Estimates from a network trained on simulations for materials that may not exist (not first-principles results)

1. Zr2HfGa3 in I4/mmm, no. 139: ML-r2SCAN meta-GGA shear modulus μ 61 GPa